Please note that all values here are machine-learned estimates of the indicated method's results, not actual calculations or measurements. Some random noise has been added.

We report the ML-DFT (r2SCAN) work of separation (relaxed, with the impurity staying on whichever surface gives the lower energy) for TiN(001) on baddeleyite-structured ZrO2(-111) with an amount of boron equivalent to 0.45 ML between them (remark: not checked against measurements) as 1.1 J/m^2.
The ML-DFT (r2SCAN) number for the relaxed work of separation (impurity left on the energetically preferred surface) of the Pb(001)/TiO2-terminated SrTiO3(001) interface after the addition of 11.5 atoms of titanium per square nanometre (remark: not checked against measurements) is about 2.2 J/m^2.
Within the ML-r2SCAN+rVV10 approximation, the impurity-modified work of separation for the In(101)/ScB2(10-11) interface with manganese at an areal density of 9.6 nm^-2 (remark: this method has passed no lab check, and failed one on pairs that react) takes the value 3.0 J/m^2.
For a layer of Nb(110) on a substrate of HfN(110) with oxygen at a dose of 1.1e15 cm^-2 sandwiched between them (remark: not checked against measurements), ML-DFT (r2SCAN) gives the work of separation (relaxed separated slabs minus the joined interface, per unit area, with the impurity on its preferred side) as about 2.2 J/m^2.
In the ML-DFT (r2SCAN) description of Pd(111) bonded to polar orthorhombic hafnia-structured HfO2(210) with 1.3e15 atoms/cm² of magnesium in between (remark: not checked against measurements), the interfacial work of separation is 1.20 J/m^2.
Applied to the Ir(001)/YVO4(100) stack with a sheet density of 5.6e14 chromium atoms per cm² between the layers (remark: this method failed a lab check: a work of adhesion's change between two substrates), ML-r2SCAN+rVV10 gives the relaxed work of separation as 1.7 J/m^2.
For the film-substrate work of separation (including relaxation, with the impurity remaining on the surface where it is more stable) of Al(001) on MoSi2(001) with boron at 6.5 atoms per nm² trapped beneath the film (remark: this method has passed no lab check, and failed one on pairs that react), ML-r2SCAN+rVV10 yields about 2.5 J/m^2.
With exchange and correlation described by ML-DFT (r2SCAN), the relaxed separation work for Mg(0001)/TiB(210) with oxygen at 0.78 monolayer coverage between film and substrate (remark: not checked against measurements) is 0.9 J/m^2.
Property: work of separation (relaxed separated slabs minus the joined interface, per unit area, with the impurity on its preferred side); system: Ag(001) on HfSi(111) with 1.5e15 atoms/cm² of chlorine trapped beneath the film (remark: not checked against measurements); ML-DFT (r2SCAN) value: 0.1 J/m^2.
If ML-DFT (r2SCAN) is used for the TiN(001)/NiGe(210) interface with nitrogen impurities at 7.0e14 cm⁻² (remark: not checked against measurements), the resulting work of separation after relaxation is 1.2 J/m^2.
